Estimates for ideal, clean interfaces

When LuRh₂(100) (Fd3̄m) deposited on Hf₂Si(101) (I4/mcm) is calculated with ML-r2SCAN+rVV10, the work of separation (WoS) is 4.23 J/m2.
When Ta₂C(101̄0) (P3̄m1) deposited on CdSe(101̄0) (P6₃mc) is calculated with ML-r2SCAN+rVV10 (remark: this method failed a lab check: work of separation), the work of separation (WoS) is 2.17 J/m2.
When SrAg₅(0001) (P6/mmm) deposited on AlGaN₂(100) (Pmc2₁) [wurtzite (11-20)] is calculated with ML-r2SCAN+rVV10 (remark: this method failed a lab check: work of separation), the work of separation (WoS) is 1.37 J/m2.
We ran ML-r2SCAN+rVV10 on Cu(110) (Fm3̄m) deposited on ZrSiS(001) (P4/nmm) and found that its work of separation (WoS) is 1.47 J/m2.
We ran ML-r2SCAN+rVV10 on Ga(010) on Ca-ended CaTiO3(010) (orthorhombic perovskite structure) (remark: this method failed a lab check: a work of adhesion's change between two substrates) and found that its interfacial cleavage energy is 0.88 J/m2.
We ran ML-r2SCAN+rVV10 on CsAu(110) (Pm3̄m) deposited on LuNiSb(110) (F4̄3m) and found that its work of separation (WoS) is 1.31 J/m2.
When CoSn₂(110) (I4/mcm) deposited on ScGe(001) (Cmcm) is calculated with ML-r2SCAN+rVV10, the work of separation (WoS) is 1.89 J/m2.
We ran ML-r2SCAN+rVV10 on Cu₃Au(111) (Pm3̄m) deposited on SrPd₅(101̄0) (P6/mmm) and found that its work of separation (WoS) is 3.21 J/m2.
When HfC(100) (Fm3̄m) deposited on Ca₂Sn(100) (Pnma) is calculated with ML-r2SCAN+rVV10 (remark: this method failed a lab check: work of separation), the work of separation (WoS) is 0.98 J/m2.
When CoB(110) (Pnma) deposited on IrGe(101) (Pnma) is calculated with ML-r2SCAN+rVV10, the work of separation (WoS) is 3.6 J/m2.
When V₃Sb(110) (Pm3̄n) deposited on LaPd₃(110) (Pm3̄m) is calculated with ML-r2SCAN+rVV10, the work of separation (WoS) is 4.1 J/m2.
We ran ML-r2SCAN+rVV10 on ZrH₂(112) (I4/mmm) deposited on Zr(101̄0) (P6₃/mmc) and found that its work of separation (WoS) is 3.48 J/m2.
When P63/mmc Be(0001) on I4/mmm Gd2BiO2(101) is calculated with ML-r2SCAN+rVV10, the work of separation (WoS) is 1.42 J/m2.
When TmTl(100) (Pm3̄m) deposited on SrHfO₃(010) (Pnma) is calculated with ML-r2SCAN+rVV10 (remark: this method failed a lab check: work of separation), the work of separation (WoS) is 2.05 J/m2.
When WN(101̄0) (P6̄m2) deposited on Cr(100) (Im3̄m) is calculated with ML-r2SCAN+rVV10, the work of separation (WoS) is 3.78 J/m2.
We ran ML-r2SCAN+rVV10 on WP₂(010) (Cmc2₁) deposited on NbSi₂(0001) (P6₂22) and found that its work of separation (WoS) is 2.06 J/m2.
When Cr₂AlC(0001) (P6₃/mmc) deposited on Mg₃P₂O₈(011) (P2₁/c) is calculated with ML-r2SCAN+rVV10 (remark: this method failed a lab check: work of separation), the work of separation (WoS) is 0.81 J/m2.
When LaCuOS(102) (P4/nmm) deposited on SnO(001) (P4/nmm) is calculated with ML-r2SCAN+rVV10, the work of separation (WoS) is 0.56 J/m2.
When a film of Sr(111) on tetragonal zirconia-type HfO₂(001) is calculated with ML-r2SCAN+rVV10 (remark: this method failed a lab check: a work of adhesion's change between two substrates), the interfacial cleavage energy is 1.27 J/m2.
We ran ML-r2SCAN+rVV10 on La₃TaO₇(110) (Cmcm) deposited on KLaO₂(0001) (R3̄m) and found that its work of separation (WoS) is 0.52 J/m2.
We ran ML-r2SCAN+rVV10 on Ti₃AlN(111) (Pm3̄m) deposited on MgNb₂O₆(100) (Pbcn) (remark: this method failed a lab check: work of separation) and found that its work of separation (WoS) is 1.62 J/m2.
We ran ML-r2SCAN+rVV10 on a film of Hf(0001) on CaF₂(111) (remark: this method failed a lab check: a work of adhesion's change between two substrates) and found that its interfacial cleavage energy is 0.68 J/m2.
When HfGe₂(010) (Cmcm) deposited on BiVO₄(111̄) (C2/c) is calculated with ML-r2SCAN+rVV10 (remark: this method failed a lab check: work of separation), the work of separation (WoS) is 1.47 J/m2.
When YGa₂(101̄1) (P6/mmm) deposited on LuS(100) (Fm3̄m) is calculated with ML-r2SCAN+rVV10, the work of separation (WoS) is 1.35 J/m2.
When Nb₃Au(100) (Pm3̄n) deposited on SrMoO₄(112) (I4₁/a) is calculated with ML-r2SCAN+rVV10 (remark: this method failed a lab check: work of separation), the work of separation (WoS) is 1.83 J/m2.
We ran ML-r2SCAN+rVV10 on V₂C(110) (Pbcn) deposited on LaNi₂(100) (Fd3̄m) and found that its work of separation (WoS) is 3.94 J/m2.
We ran ML-r2SCAN+rVV10 on P6/mmm LaCu2(10-11) on Pm-3m SrMg(111) and found that its work of separation (WoS) is 1.68 J/m2.
We ran ML-r2SCAN+rVV10 on a film of CuZn(110) on YVO₄(110) (remark: this method failed a lab check: a work of adhesion's change between two substrates) and found that its interfacial cleavage energy is 0.57 J/m2.
We ran ML-r2SCAN+rVV10 on Ti₂O(011̄1) (P3̄m1) deposited on ScB₂(101̄1) (P6/mmm) and found that its work of separation (WoS) is 2.91 J/m2.
When In₄Te₃(010) (Pnnm) deposited on AlSb(110) (F4̄3m) is calculated with ML-r2SCAN+rVV10, the work of separation (WoS) is 0.55 J/m2.
We ran ML-r2SCAN+rVV10 on Cd(101̄0) (P6₃/mmc) deposited on LaAlO₃(101̄1) (R3̄c) (remark: this method failed a lab check: work of separation) and found that its work of separation (WoS) is 0.72 J/m2.
When NiSi(001) (Pnma) deposited on Al₂O₃(011̄2) (R3̄c) is calculated with ML-r2SCAN+rVV10 (remark: this method failed a lab check: work of separation), the work of separation (WoS) is 1.53 J/m2.